Estimates from a network trained on simulations for real and hypothetical materials (not calculations):

CaLu₂F₈ in I4/mcm
functional: ML-r2SCAN meta-GGA
atomic volume: 12.7 A^3/atom

K₂Mo₃As₄O₂₀ in I4/m
functional: ML-HSE06 hybrid DFT
atomic volume: 14.8 A^3/atom

CsCuMoS₄ in I4̄
functional: ML-r2SCAN meta-GGA
atomic volume: 28.6 A^3/atom

LaAu₄Ge₂ in Cmmm
functional: ML-r2SCAN meta-GGA
atomic volume: 20.2 A^3/atom